Surrogate-model predictions

formula & space group & case & functional & remark & result \\
\hline
diamond cubic Si & - & complex of a F interstitial and a substitutional Ti impurity & ML-predicted HSE06 & - & E_bind (positive = bound) for neutral pair from neutral constituents 0.64 eV \\
corundum (Al2O3) & - & complex of a N interstitial and a C dopant on an O site & ML-predicted HSE06 & shallow levels aren't counted & (-/3-) CTL above the VBM 5.56 eV \\
InP & F-43m & He migration by the interstitial mechanism, zinc-blende, charge 0 & estimated HSE06 & - & migration barrier 0.79 eV \\
InGaZnO4 & P2/m & complex of the O vacancy and an As dopant on an O site, ordered alloy structure & estimated HSE06 & shallow levels aren't counted & (7+/5+) CTL above the VBM 0.37 eV \\